Estimated by a model fitted to DFT

1. zinc-blende GaSb (space group F-43m), complex of C in place of one Sb atom and I substituting for Sb: surrogate HSE06 (remark: shallow levels aren't counted) distance of the +1/-1 level below the conduction band 0.05 eV
2. wurtzite AlN, Ga at an Al site next to a Li_i interstitial: surrogate HSE06 (remark: shallow levels aren't counted) transition level below conduction band (+1/-1) 0.33 eV
3. monoclinic HfO2, O vacancy next to Li substituting for Hf: estimated HSE06 (remark: shallow levels aren't counted) transition level below conduction band (+2/+1) 5.07 eV
4. β-Ga2O3, C_Ga-N_O complex: ML-estimated HSE06 (remark: shallow levels aren't counted) E_C − ε(+4/+2) 2.86 eV